orthorhombic Bi21 C8 O4 Ti3 [#38] was studied in ML-r2SCAN, where its permittivity at 633 nm (ε1) equals 5.7.
tetragonal Pd2 Sr1 Zn4 [#136] was studied in ML-r2SCAN, where its lowest plasmon equals 10.0 eV.
Within ML-r2SCAN, orthorhombic Ru4 Si3 [#62] is found to have a reflectance (450 nm) of 48.6 %.
Within ML-r²SCAN+rVV10, rhombohedral Bi6 Ge1 Te10 [#166] is found to have a predicted least direct gap of 0.71 eV.
Within ML-r2SCAN, MgSn3GeBr2O5 [Cc] is found to have a r2SCAN gap without the coupling of 2.51 eV.
trigonal Cd3 Ir7 N8 Ni21 Sn1 [#147] was studied in ML-r2SCAN, where its interband ε2 (0.75 eV) equals 55.
Within ML-r2SCAN, triclinic Ag2 Ca6 In1 Rh1 Se12 [#2] is found to have a vibrational free energy (200 K) of -5.3 meV/atom.
Within ML-r²SCAN+rVV10, a rhombohedral NdAlO$_3$(10$\bar{1}$1)/orthorhombic K$_2$S$_3$(110) stack is found to have an interface dipole of 0.32 eV.